Estimates, from a fitted model

For each compound: ML-estimated Debye characteristic temperature [K]; ML-estimated rigidity modulus [GPa]
EuFe2In2 227, 31.9
Y3IrO7 446, 72
TiSbPt5 251, 67
Ba2CuTe0.38W0.62O6 346, 54
K2Sn2SI4 131, 7.5
Cu8GeTe6 211, 22.2
KAlSe2 191, 10.4
SrRhGe (I4_1md, no. 109) 237, 29.9
Bi2PdMo 154, 24.8
Cr0.15La0.85Se 225, 29.2
V3Co4C13 709, 111
Pb2TeCrI2O12 242, 24.9
KAu4Fe2 175, 26.7
Ru3Ir 499, 199
LaCr7Pt2 316, 57
CaLaCuO4 447, 65